Crystal; Functional; Remark; Elastic modulus (E) [GPa]
amorphous 70.9Ta₂O₅-10.9La₂O₃-18.2SiO₂ (mol%); ML-r2SCAN+rVV10; a learned potential made the glass; 84